Compound, Functional, Remark, n-type barrier height [eV]
titanium hydride/c-BN(110) metal-semiconductor junction, ML-r²SCAN with HSE06 band edges, this method failed a lab check, 3.25
zirconium/β-Ga2O3(-201) metal-semiconductor junction, ML-r²SCAN with HSE06 band edges, this method failed a lab check, -0.19
dinickel germanide/aluminum nitride (10-10) metal-semiconductor junction, ML-r²SCAN with HSE06 band edges, this method failed a lab check, 2.83
Au5Sn/c-BN(110) metal-semiconductor junction, ML-r²SCAN with HSE06 band edges, this method failed a lab check, 2.29